Compound  Space group  System  Theory  Remark  Result
NbRh5Si  P4/mmm  -  ML-DFT (r2SCAN)  -  formation energy -0.6 eV per atom
Cu6WSiS8  P63mc  -  ML-DFT (r2SCAN)  -  electron effective mass 2.6 m_e
MgAl4Sb4Se(11-20) surface  R3m  -  ML-r²SCAN+rVV10  -  valence band maximum below the vacuum level 5.2 eV
Zn4SbAsI2  I-42m  -  ML-hybrid DFT (HSE06)  -  predicted band gap 1.9 eV
Mg2AgIn  P4/mmm  -  ML-DFT (r2SCAN)  -  elastic shear modulus 18 GPa
Ag2CdSnSe4  I-42m  point defect Eu_Ag, optimal growth conditions for forming the defect  ML-r²SCAN+rVV10 with HSE06 band edges  further charges may be stable  energy of defect formation with the Fermi level at the gap centre 1.1 eV
CsYSe2  P63/mmc  (11-22) surface  ML-r²SCAN+rVV10  -  E_surf 0.5 J m⁻²
NaFeO2  R32  Na vacancy  ML-DD-RSH-CAM  further charges may be stable  acceptor ionization energy (0/−) 2.0 eV